Crystal	Space group	Functional	Elastic stiffness constant C44 [GPa]
Ta2CoB	Pnma	ML-r2SCAN	174.3